Rough figures, taken from calculations and perturbed at random

baddeleyite-type HfO2, Lu–W complex (LuHf–WHf) | approximate HSE06 | Eb for Fermi level in the middle of the gap (positive means attraction): 0.33 eV
bixbyite In2O3, Al–Ga complex (AlIn–GaIn) | approximate HSE06 | Eb for neutral defects (positive means attraction): 0.07 eV
Al2O3 (C2/m), Br interstitial migration, θ-phase, 1- charge state | approximate r2SCAN (remark: In r2SCAN a form with the displaced host atom further from the guest, or the host further rearranged, lies up to 0.5 eV below the lowest compact form) | Em along [0 1 0]: 1.11 eV
ordered Hf0.5Zr0.5O2 (Pc), Y–vacancy complex (YHf–VO), atomically ordered alloy | approximate HSE06 | (-1/0) level relative to the valence band maximum: 4.12 eV
Si (Fd-3m), Ca migration by the interstitial mechanism, diamond-cubic, charge +2 | approximate r2SCAN | migration barrier for 3D diffusion: 2.03 eV
4H-SiC (P63mc), C on Si's site next to interstitial C | approximate HSE06 | Eb for neutral defects (positive means attraction): 3.08 eV
GaN (P6_3mc), Zr interstitial migration, wurtzite, 2+ charge state | approximate HSE06 | E_mig within the (0 0 1) plane: 1.76 eV
beta-Si3N4, P–Si complex (PSi–SiN) | approximate HSE06 (remark: P_Si–Si_N(-1) can rearrange into a lower defect; P_Si–Si_N(-2) can rearrange into a lower defect; P_Si–Si_N can rearrange into a lower defect) | (-2/-1) level relative to the valence band maximum: 4.77 eV
alpha-quartz SiO2 (P3221), B on Si's site next to a vacancy of O | approximate HSE06 | (-1/0) level relative to the valence band maximum: 5.12 eV
monoclinic ZrO2 (P21/c), Cl on O's site | approximate HSE06 (remark: the host may rearrange around Cl_O(+3)) | (+1/+3) level relative to the valence band maximum: 0.75 eV